{"formula": "monoclinic Ni7Ir3Si4", "sg": "C2/m", "xc": "ML-DFT-r2SCAN", "shear modulus μ [GPa]": 85}